Learned estimates of DFT results for materials that may not exist (not simulated directly):

Cu2P2O7 (space group C2/m) by ML-r2SCAN+U (remark: without LO-TO splitting) → top optical phonon 1208 cm⁻¹
AlScTe3 (space group Cmc21) by ML-r2SCAN+rVV10 (remark: without LO-TO splitting) → top optical phonon 351 cm⁻¹
C2MgSb2Zr (space group I-42d) by ML-r2SCAN (remark: without LO-TO splitting) → top optical phonon 824 cm⁻¹
Rb2Sn2O3 (space group I213) by ML-r2SCAN (remark: without LO-TO splitting) → top optical phonon 651 cm⁻¹
AgNdSTe (space group Cc) by ML-r2SCAN+rVV10 (remark: without LO-TO splitting) → top optical phonon 279 cm⁻¹
K2Li2S4Ti (space group P42/mcm) by ML-r2SCAN+rVV10 (remark: without LO-TO splitting) → top optical phonon 502 cm⁻¹
CuIrO2 (space group P63/mmc) by ML-r2SCAN (remark: without LO-TO splitting) → top optical phonon 720 cm⁻¹
B2Hf2Se7 (space group P21/m) by ML-HSE06 (remark: without LO-TO splitting) → top optical phonon 715 cm⁻¹
BeLiSb (space group P4/nmm) by ML-r2SCAN (remark: without LO-TO splitting) → top optical phonon 471 cm⁻¹
CrFO (space group P41212) by ML-r2SCAN+U (remark: without LO-TO splitting) → top optical phonon 714 cm⁻¹
P4Ru4ScTi (space group I4/mmm) by ML-r2SCAN (remark: without LO-TO splitting) → top optical phonon 447 cm⁻¹
H8K3N4Na (space group I-4) by ML-r2SCAN (remark: without LO-TO splitting) → top optical phonon 3517 cm⁻¹